Output of a DFT surrogate for real and hypothetical materials (not first-principles results):

With ML-HSE06+SOC, we obtain for In0.3125Ga0.6875As0.3125Sb0.6875/In0.1875Al0.8125As0.625Sb0.375 on InAs(001) (remark: this method failed a lab check) a hole barrier from the first layer into the second of 0.46 eV.
Calculations on the junction between AlGaAs (Al fraction 0.25) and In₀.₈₇₅Ga₀.₁₂₅As₀.₃₁₂₅P₀.₆₈₇₅ (substrate: GaAs(001)) with ML-HSE06+SOC (remark: this method failed a lab check) yield a hole barrier from the first layer into the second of -0.04 eV.
With ML-HSE06+SOC, we obtain for the junction between GaP and AlAs (substrate: In₀.₂₅Ga₀.₇₅As(001)) (remark: this method failed a lab check) a hole barrier from the first layer into the second of 0.36 eV.
Calculations on In0.9375Al0.0625As0.875Sb0.125/Al0.875Ga0.125As0.125Sb0.875 on GaSb(001) with ML-HSE06+SOC (remark: this method failed a lab check) yield a hole barrier from the first layer into the second of -0.08 eV.
Calculations on Zn0.375Mg0.625S0.5Te0.5/InAs0.25P0.75 on In0.75Al0.25As(001) with ML-HSE06+SOC (remark: this method failed a lab check) yield a hole barrier from the first layer into the second of -0.48 eV.
Calculations on the junction between CdMgSe (Cd fraction 0.625) and ZnSTe (Te fraction 0.6875) (substrate: InP(001)) with ML-HSE06+SOC (remark: this method failed a lab check) yield a hole barrier from the first layer into the second of -0.90 eV.
Calculations on the junction between AlAsP (P fraction 0.25) and HgMgS (Hg fraction 0.1875) (substrate: GaAs(001)) with ML-HSE06+SOC (remark: this method failed a lab check) yield a hole barrier from the first layer into the second of 1.47 eV.
Calculations on the junction between InAlAs (In fraction 0.875) and InAlAs (In fraction 0.625) (substrate: InP(001)) with ML-HSE06+SOC (remark: this method failed a lab check) yield a hole barrier from the first layer into the second of 0.20 eV.
With ML-HSE06+SOC, we obtain for the junction between In₀.₅Al₀.₁₂₅Ga₀.₃₇₅P and In₀.₃₁₂₅Al₀.₂₅Ga₀.₄₃₇₅As (substrate: GaAs(110)) (remark: this method failed a lab check) a hole barrier from the first layer into the second of -0.57 eV.
Calculations on the junction between InGaAs (In fraction 0.5625) and InAsSb (Sb fraction 0.8125) (substrate: InP(001)) with ML-HSE06+SOC (remark: this method failed a lab check) yield a hole barrier from the first layer into the second of -1.00 eV.
With ML-HSE06+SOC, we obtain for the junction between AlSb and InAlSb (In fraction 0.4375) (substrate: InAs(001)) (remark: this method failed a lab check) a hole barrier from the first layer into the second of -0.32 eV.
With ML-HSE06+SOC, we obtain for the junction between InAs and In₀.₆₂₅Ga₀.₃₇₅As₀.₈₁₂₅Sb₀.₁₈₇₅ (substrate: InP(110)) (remark: this method failed a lab check) a hole barrier from the first layer into the second of -0.13 eV.